# Surrogate-model predictions for real and hypothetical materials

We ran ML-DFT-HSE06 on triclinic Ba₃NbO₆ in P1, triclinic and found that its clamped-ion dielectric permittivity ε(∞) is 4.05.